These calculated values have been blurred a little, so none is exact

theta-Al₂O₃, fluorine at the oxygen position adjacent to fluorine at the oxygen position (F(O)–F(O)) by approximate HSE06 => ε(-/2-) − Ev 6.39 eV